Calculated results with some random noise added

4H-SiC, substitutional F on the C site directly beside As on the Si sublattice / approximate HSE06 / E_C − ε(+1/0): 0.74 eV